# Output of a DFT surrogate for materials that may not exist (not simulated directly)

[ML-r2SCAN+rVV10 and r2SCAN] rhombohedral AlSbSi2As8Te6 (R3): elastic stiffness constant C11 = 55 GPa